crystal	method	remark	electron injection barrier [eV]
D88 Ti5Si3 (10-10)/rhombohedral CaCO3 (0001) interface	ML-r²SCAN+rVV10 with HSE06 band edges	this method failed a lab check	1.8
P63/mmc Co(0001) on P-3m1 ZrSe2(0001)	ML-r²SCAN+rVV10 with HSE06 band edges	this method failed a lab check	0.1
tetragonal Ni3P (110)/orthorhombic AgCu2PS4 (010) interface	ML-r²SCAN+rVV10 with HSE06 band edges	this method failed a lab check	1.5
cubic LaPt2 (100)/tetragonal Ga2AsP (001) [zincblende (100)] interface	ML-r²SCAN+rVV10 with HSE06 band edges	this method failed a lab check	1.0
hexagonal Tm (0001)/tetragonal Sr2TiO4 (001) interface	ML-r²SCAN+rVV10 with HSE06 band edges	this method failed a lab check; 4f levels left out	-0.1
Fddd TiGe2(010) on Pna21 MgSiN2(010)	ML-r²SCAN+rVV10 with HSE06 band edges	this method failed a lab check	2.8
α-Ta (110)/orthorhombic AlGaN2 (110) [wurtzite (10-10)] interface, coincidence cell 2	ML-r²SCAN+rVV10 with HSE06 band edges	this method failed a lab check	1.6
fcc Pt (100)/hexagonal Na3P (10-10) interface	ML-r²SCAN+rVV10 with HSE06 band edges	this method failed a lab check	-0.1
hexagonal Zr (0001)/orthorhombic Ta3N5 (001) interface	ML-r²SCAN+rVV10 with HSE06 band edges	this method failed a lab check	0.0
rhombohedral PdCoO2 (01-12)/trigonal La2O3 (0001) interface	ML-r²SCAN+rVV10 with HSE06 band edges	this method failed a lab check	3.0
TiSi2 (010) [Cmcm]/orthorhombic Pb2OClF (001) interface, coincidence cell 4	ML-r²SCAN+rVV10 with HSE06 band edges	this method failed a lab check	0.5
cubic LaSe (100)/cubic Li3Sb (111) interface, coincidence cell 2	ML-r²SCAN+rVV10 with HSE06 band edges	this method failed a lab check	0.2
cubic CoSi2 (110)/orthorhombic PdP2O6 (010) interface	ML-r²SCAN+rVV10 with HSE06 band edges	this method failed a lab check	2.1
face-centered cubic Ag (111)/monoclinic HfS3 (001) interface	ML-r²SCAN+rVV10 with HSE06 band edges	this method failed a lab check	0.2
Fm-3m Pt(110) on P-4m2 Te3Ge(112) [diamond structure (110)]	ML-r²SCAN+rVV10 with HSE06 band edges	this method failed a lab check	0.2
orthorhombic Ti6Ge5 (110)/monoclinic Ga2O3 (100) interface	ML-r²SCAN+rVV10 with HSE06 band edges	this method failed a lab check	0.2
Fm-3m NbN(100) on R-3m NaRhO2(0001)	ML-r²SCAN+rVV10 with HSE06 band edges	this method failed a lab check	2.1
cubic TiN (100)/orthorhombic SrGa2Te4 (010) interface	ML-r²SCAN+rVV10 with HSE06 band edges	this method failed a lab check	-0.2
anti-ThCr2Si2-type Gd2BiO2 (101)/hexagonal AlN (10-10) interface	ML-r²SCAN+rVV10 with HSE06 band edges	this method failed a lab check; 4f levels left out	2.6
trigonal Ta2C (0001)/hexagonal CdS (0001)A interface, coincidence cell 3	ML-r²SCAN+rVV10 with HSE06 band edges	this method failed a lab check	0.2
α-Pt2Si (101)/tetragonal AlInP2 (100) [zincblende (110)] interface	ML-r²SCAN+rVV10 with HSE06 band edges	this method failed a lab check	1.2
tetragonal Sn (110)/half-Heusler YNiSb (110) interface	ML-r²SCAN+rVV10 with HSE06 band edges	this method failed a lab check	0.2
hexagonal Ti2AlC (0001)/pyroxene-type BiGaO3 (001) interface, coincidence cell 2	ML-r²SCAN+rVV10 with HSE06 band edges	this method failed a lab check	0.8
cubic TiRu (110)/orthorhombic Ba2ZnBi2 (010) interface	ML-r²SCAN+rVV10 with HSE06 band edges	this method failed a lab check	0.0
hexagonal Re (10-10)/cubic SrF2 (111) interface, coincidence cell 2	ML-r²SCAN+rVV10 with HSE06 band edges	this method failed a lab check	3.0
cubic ScS (100)/enargite Cu3AsS4 (010) interface	ML-r²SCAN+rVV10 with HSE06 band edges	this method failed a lab check	0.4
trigonal Co2AlSi2 (01-11)/orthorhombic MgB7 (001) interface	ML-r²SCAN+rVV10 with HSE06 band edges	this method failed a lab check	0.9
Pm-3m ScAl3(111) on I4/mmm Sr4As2O(001)	ML-r²SCAN+rVV10 with HSE06 band edges	this method failed a lab check	0.4
P-6m2 ZrTe(11-20) on P63/mmc MoTe2(0001)	ML-r²SCAN+rVV10 with HSE06 band edges	this method failed a lab check	0.3
monoclinic TaAs2 (20-1)/tetragonal InGaSb2 (112) [zincblende (110)] interface	ML-r²SCAN+rVV10 with HSE06 band edges	this method failed a lab check	0.0
monoclinic Pt6Si5 (001)/trigonal TiS2 (0001) interface	ML-r²SCAN+rVV10 with HSE06 band edges	this method failed a lab check	0.2
NiAs-type RhTe (10-10)/eulytite-type Bi4Ge3O12 (110) interface	ML-r²SCAN+rVV10 with HSE06 band edges	this method failed a lab check	2.1